# Output of a DFT surrogate for known or invented materials (not simulated directly)

[ML-r2SCAN] amorphous Te68Lu32 oxide (remark: a learned potential made the glass): static dielectric constant = 15.8
[ML-r2SCAN] amorphous Sr0.51Si0.45Nb0.04O1.16N0.24 (remark: a learned potential made the glass): static dielectric constant = 10.8
[ML-r2SCAN] amorphous Sn59In21Si10Fe10 oxide (remark: a learned potential made the glass): static dielectric constant = 13.9
[ML-r2SCAN] glassy TiBScON (31.7 at.% Ti, 2.2 at.% B, 2.2 at.% Sc, 52.5 at.% O and 11.5 at.% N) (remark: a learned potential made the glass): static dielectric constant = 30.9
[ML-r2SCAN] amorphous Te45As24Si20Ge11 (remark: a learned potential made the glass): static dielectric constant = 15.5
[ML-r2SCAN] amorphous Al42Hf36Sc22 oxide (remark: a learned potential made the glass): static dielectric constant = 15.0
[ML-r2SCAN] amorphous Ag66W23As11 (remark: a learned potential made the glass): static dielectric constant = 18.9
[ML-r2SCAN] amorphous SrO-doped HfO2 (3 mol% SrO) (remark: a learned potential made the glass): static dielectric constant = 18.9
[ML-r2SCAN] amorphous La2O3-HfO2-ZrO2-Nb2O5 (27.9 mol% La2O3, 24.5 mol% ZrO2 and 8.2 mol% Nb2O5, balance HfO2) (remark: a learned potential made the glass): static dielectric constant = 22.9
[ML-r2SCAN] amorphous SiO2-BaO-Al2O3 (23.2 mol% BaO and 5.3 mol% Al2O3, balance SiO2) (remark: a learned potential made the glass): static dielectric constant = 6.97
[ML-r2SCAN] amorphous Te55Se22Ge14Sb9 (remark: a learned potential made the glass): static dielectric constant = 24.7
[ML-r2SCAN] amorphous Fe79Bi13In8 oxide (remark: a learned potential made the glass): static dielectric constant = 17.5
[ML-r2SCAN] amorphous Bi2O3-doped TeO2 (6.4 mol% Bi2O3) (remark: a learned potential made the glass): static dielectric constant = 24.2
[ML-r2SCAN] amorphous TiO2-SiO2 (42 mol% SiO2, balance TiO2) (remark: a learned potential made the glass): static dielectric constant = 11.5
[ML-r2SCAN] amorphous Y2O3-SrO (47.1 mol% Y2O3, balance SrO) (remark: a learned potential made the glass): static dielectric constant = 16.0
[ML-r2SCAN] amorphous Si63Ba23Zr14 oxynitride with 24% N (remark: a learned potential made the glass): static dielectric constant = 10.1
[ML-r2SCAN] amorphous Zr73B15Si12 oxynitride with 11% N (remark: a learned potential made the glass): static dielectric constant = 18.9
[ML-r2SCAN] amorphous Y2O3-ZrO2-SiO2 (25 mol% ZrO2 and 18.8 mol% SiO2, balance Y2O3) (remark: a learned potential made the glass): static dielectric constant = 17.8
[ML-r2SCAN] amorphous Hf0.58Te0.42O1.33N0.44 (remark: a learned potential made the glass): static dielectric constant = 20.5
[ML-r2SCAN] amorphous HfO2-SiO2-Y2O3-La2O3 (20.4 mol% SiO2, 6.5 mol% Y2O3 and 1.1 mol% La2O3, balance HfO2) (remark: a learned potential made the glass): static dielectric constant = 15.7
[ML-r2SCAN] amorphous Si38Te33B29 oxynitride with 42% N (remark: a learned potential made the glass): static dielectric constant = 9.5
[ML-r2SCAN] amorphous Sb38Zr19Te22Sn21 (remark: a learned potential made the glass): static dielectric constant = 33.8
[ML-r2SCAN] amorphous Ta73H22N5 (2.060 g/cm3) (remark: a learned potential made the glass): static dielectric constant = 17.3
[ML-r2SCAN] amorphous Te50S38In12 (remark: a learned potential made the glass): static dielectric constant = 26.5